Surrogate-model predictions for materials that may not exist (not calculations).

When Ac3InSe6 (actinium indium selenide) (space group Cmc2_1) is calculated with ML-r2SCAN+rVV10, the predicted smallest direct gap including spin–orbit coupling (SOC) is 2.10 eV.
When CaSn2O3 (space group Pc) is calculated with ML-HSE06, the predicted smallest direct gap including spin–orbit coupling (SOC) is 2.28 eV.